## a-Sr0.7Sc0.3O1.15 on top of 4H-SiC
ML-r2SCAN with hybrid band edges results
remark: a learned potential made the glass; this method failed a lab check
CBO (Sr0.7Sc0.3O1.15 minus 4H-SiC): -0.19 eV

## a-La0.7B0.3O1.5 on top of gallium nitride
ML-r2SCAN with hybrid band edges results
remark: a learned potential made the glass; this method failed a lab check
CBO (La0.7B0.3O1.5 minus GaN): 2.17 eV

## a-Nb0.7Zr0.3O2.35 on top of gallium nitride
ML-r2SCAN with hybrid band edges results
remark: a learned potential made the glass; this method failed a lab check
CBO (Nb0.7Zr0.3O2.35 minus GaN): 0.88 eV

## a-Y0.7Al0.3O1.09N0.27 on top of gallium nitride
ML-r2SCAN with hybrid band edges results
remark: a learned potential made the glass; this method failed a lab check
CBO (Y0.7Al0.3O1.09N0.27 minus GaN): 1.36 eV

## a-SnO1.71N0.19 on top of silicon
ML-r2SCAN with hybrid band edges results
remark: a learned potential made the glass; this method failed a lab check
CBO (Sn1O1.71N0.19 minus Si): -1.25 eV

## a-HfO1.71N0.19 on top of 4H-SiC
ML-r2SCAN with hybrid band edges results
remark: a learned potential made the glass; this method failed a lab check
CBO (Hf1O1.71N0.19 minus 4H-SiC): 0.63 eV

## a-Zr0.9Ga0.1O1.95 on top of gallium nitride
ML-r2SCAN with hybrid band edges results
remark: a learned potential made the glass; this method failed a lab check
CBO (Zr0.9Ga0.1O1.95 minus GaN): 1.36 eV

## a-Tm0.9Ba0.1O1.45 on top of gallium nitride
ML-r2SCAN with hybrid band edges results
remark: a learned potential made the glass; this method failed a lab check; 4f levels left out
CBO (Tm0.9Ba0.1O1.45 minus GaN): 1.48 eV

## a-Nb0.9Y0.1O2.4 on top of InGaAs2
ML-r2SCAN with hybrid band edges results
remark: a learned potential made the glass; this method failed a lab check
CBO (Nb0.9Y0.1O2.4 minus InGaAs2): 1.53 eV

## a-Nb0.6Si0.4O2.3 on top of tungsten diselenide monolayer
ML-r2SCAN with hybrid band edges results
remark: a learned potential made the glass; this method failed a lab check
CBO (Nb0.6Si0.4O2.3 minus WSe2): -0.22 eV

## a-Mg2Ta2O7 on top of gallium nitride
ML-r2SCAN with hybrid band edges results
remark: a learned potential made the glass; this method failed a lab check
CBO (Mg2Ta2O7 minus GaN): 1.67 eV

## a-Si0.9Ba0.1O1.9 on top of gallium nitride
ML-r2SCAN with hybrid band edges results
remark: a learned potential made the glass; this method failed a lab check
CBO (Si0.9Ba0.1O1.9 minus GaN): 3.55 eV

## a-Zr0.7Si0.3O1.71N0.19 on top of gallium nitride
ML-r2SCAN with hybrid band edges results
remark: a learned potential made the glass; this method failed a lab check
CBO (Zr0.7Si0.3O1.71N0.19 minus GaN): 1.72 eV

## a-Y0.6Al0.4O1.5 on top of molybdenum disulfide monolayer
ML-r2SCAN with hybrid band edges results
remark: a learned potential made the glass; this method failed a lab check
CBO (Y0.6Al0.4O1.5 minus MoS2): 3.26 eV

## a-Tb0.6Al0.4O0.91N0.39 on top of gallium nitride
ML-r2SCAN with hybrid band edges results
remark: a learned potential made the glass; this method failed a lab check; 4f levels left out
CBO (Tb0.6Al0.4O0.91N0.39 minus GaN): 1.25 eV

## a-Sc0.5P0.5O1.22N0.52 on top of gallium nitride
ML-r2SCAN with hybrid band edges results
remark: a learned potential made the glass; this method failed a lab check
CBO (Sc0.5P0.5O1.22N0.52 minus GaN): 2.68 eV

## a-B0.6Sc0.4O1.5 on top of silicon
ML-r2SCAN with hybrid band edges results
remark: a learned potential made the glass; this method failed a lab check
CBO (B0.6Sc0.4O1.5 minus Si): 2.27 eV

## a-HfO1.22N0.52 on top of 4H-SiC
ML-r2SCAN with hybrid band edges results
remark: a learned potential made the glass; this method failed a lab check
CBO (Hf1O1.22N0.52 minus 4H-SiC): 0.16 eV

## a-Ba0.7La0.3O1.15 on top of gallium nitride
ML-r2SCAN with hybrid band edges results
remark: a learned potential made the glass; this method failed a lab check
CBO (Ba0.7La0.3O1.15 minus GaN): 0.98 eV

## amorphous Hf0.7Y0.3O1.13N0.48 on GaN
ML-r2SCAN with hybrid band edges results
remark: a learned potential made the glass; this method failed a lab check
CBO (Hf0.7Y0.3O1.13N0.48 minus GaN): 1.16 eV

## amorphous Hf0.9Lu0.1O1.95 on 4H-SiC
ML-r2SCAN with hybrid band edges results
remark: a learned potential made the glass; this method failed a lab check
CBO (Hf0.9Lu0.1O1.95 minus 4H-SiC): 0.83 eV

## amorphous B0.6Y0.4O1.29N0.14 on GaN
ML-r2SCAN with hybrid band edges results
remark: a learned potential made the glass; this method failed a lab check
CBO (B0.6Y0.4O1.29N0.14 minus GaN): 2.84 eV

## a-YNbO4 on top of gallium nitride
ML-r2SCAN with hybrid band edges results
remark: a learned potential made the glass; this method failed a lab check
CBO (YNbO4 minus GaN): 1.09 eV

## a-Zr0.8Si0.2O2 on top of molybdenum ditelluride monolayer
ML-r2SCAN with hybrid band edges results
remark: a learned potential made the glass; this method failed a lab check
CBO (Zr0.8Si0.2O2 minus MoTe2): 1.35 eV